crystal	space group	method	electron DOS effective mass [m_e]
MnBF₅	C2/c	ML-DFT (r2SCAN)	0.89
SbSI	Pnma	ML-r²SCAN+rVV10	0.95